an ML model of a learned potential predicts that amorphous Al49Ge26La17Mg8 oxide has a ρ of 3.88 g/cm^3.

ML-HSE06 hybrid DFT gives La$_{2}$Mo$_{3}$O$_{20}$Sr$_{3}$Ta$_{2}$ (space group C2/c) a predicted energy band gap of 4.69 eV.

ML-r2SCAN meta-GGA predicts that Au$_{3}$La$_{2}$Sb (space group Fmmm) has a modulus of rigidity (G) of 27.5 GPa.

ML-r2SCAN+rVV10 gives Pt$_{3}$Sn (111) on Nb$_{2}$O$_{5}$ (100) (B-type pentoxide structure) (remark: this method failed a lab check) an ideal work of separation of 0.85 J/m².

ML-r2SCAN meta-GGA gives Au$_{3}$CuTh$_{2}$ (space group P6/mmm) an electron-phonon resistivity at 300 K of 38.5 μΩ cm.

ML-r2SCAN+U gives La$_{2}$O$_{4}$Zn (space group P4$_{2}$/ncm) a formation energy of -3.11 eV per atom.

ML-HSE06+SOC predicts that a CdSe$_{0.125}$S$_{0.875}$/Al$_{0.75}$Ga$_{0.25}$As$_{0.25}$Sb$_{0.75}$ heterostructure, strained to InP (001) (remark: this method failed a lab check) has a band offset VBM(CdS$_{0.875}$Se$_{0.125}$) − VBM(Al$_{0.75}$Ga$_{0.25}$As$_{0.25}$Sb$_{0.75}$) of -1.71 eV.

ML-r2SCAN meta-GGA gives Ba$_{7}$Li$_{4}$O$_{24}$SrTc$_{4}$ (space group Fm-3m) an incompressibility of 92 GPa.

ML-r2SCAN and r2SCAN+rVV10 gives Fr$_{2}$S$_{3}$Ti (space group I4/mmm) an ε$_{inf}$ of 4.66.

ML-r2SCAN meta-GGA gives CuGe$_{4}$Rh$_{2}$ (space group R-3m) a plasma energy ħω_p of 5.90 eV.

ML-HSE06+SOC predicts that a Hg$_{0.6875}$Zn$_{0.3125}$S$_{0.0625}$Te$_{0.9375}$/CdTe$_{0.875}$S$_{0.125}$ heterostructure, strained to CdTe (001) (remark: this method failed a lab check) has a band offset CBM(CdS$_{0.125}$Te$_{0.875}$) − CBM(Hg$_{0.6875}$Zn$_{0.3125}$S$_{0.0625}$Te$_{0.9375}$) of 0.63 eV.

ML-r2SCAN+rVV10 predicts that Ta$_{2}$AgF$_{12}$ in bilayer form (remark: this method failed a lab check) has a W$_{sep}$ of 0.259 J/m².

ML-r2SCAN+rVV10 predicts that AsCaClZn (space group R-3m) has a predicted energy band gap of 1.38 eV.

ML-r2SCAN+rVV10 gives Cr$_{3}$GaSe$_{8}$Ti (space group P-1) an average electron effective mass of 0.95 mₑ.

an ML model of the study of adsorption in HSE06 (starting from r2SCAN's structures) gives the CuGeNiTe$_{4}$Zn (110) surface (space group I-4) a DFT-HSE06 adsorption energy of atomic chlorine of -0.35 eV.

ML-r2SCAN with HSE06's shift gives a-B–Si–P–O (19.1 at.% B, 13.7 at.% Si, 3.2 at.% P and 64 at.% O) (remark: a learned potential made the glass; this method failed a lab check) a predicted Tauc optical gap of 8.02 eV.